{"formula": "amorphous Zr71Al29 oxide", "xc": "ML-r²SCAN+rVV10", "remark": "a learned potential made the glass", "Young's modulus [GPa]": 144}
{"formula": "VIr3 on 6H-SiC(0001)", "xc": "ML-r²SCAN with HSE06 band edges", "remark": "this method failed a lab check", "barrier height ΦBn [eV]": 1.73}
{"formula": "amorphous HfO2-Al2O3-Nb2O5 (25.9 mol% Al2O3 and 18 mol% Nb2O5, balance HfO2)", "xc": "ML-r²SCAN+rVV10", "remark": "a learned potential made the glass", "ΔE_form [eV/atom]": -3.32}
{"formula": "La3Mg6SbN6", "sg": "P1, no. 1", "xc": "ML-r²SCAN", "enthalpy of formation [eV/atom]": -1.07}
{"formula": "sodium digermanate", "sg": "P21/c, no. 14", "xc": "ML-r²SCAN", "enthalpy of formation [eV/atom]": -1.91}
{"formula": "Ti4Al8Pt2C9", "sg": "P-31m", "xc": "ML-r²SCAN", "αV/3 at 300 K [ppm/°C]": 7.1}
{"formula": "YCo4B4(001) surface", "sg": "P42/nmc, no. 137", "xc": "ML-r²SCAN", "γ_surf [J m-2]": 2.30}
{"formula": "copper", "sg": "Fm-3m, no. 225", "case": "isolated Mn impurity", "xc": "ML-r²SCAN", "heat of solution ΔH_sol from the pure element [eV]": 0.16}